Output of a DFT surrogate (not first-principles results).

crystal & space group & functional & Debye velocity [km s⁻¹] \\
\hline
Y4AgBiS2 & P2/m & ML-r2SCAN & 2.7 \\
La2GaBe & Pmc21 & ML-r2SCAN & 2.1 \\
intermetallic Sr2Cd6In & P-3m1 & ML-r2SCAN & 1.4 \\
intermetallic Pd3Pt & Pmmn & ML-r2SCAN & 2.1 \\